# Predictions of a model fitted to DFT for known or invented materials

According to ML-r²SCAN, a neutral missing Sn atom (VSn) in BiSn3In3 (P-1) (Sn-rich limit) has a formation energy of 0.35 eV.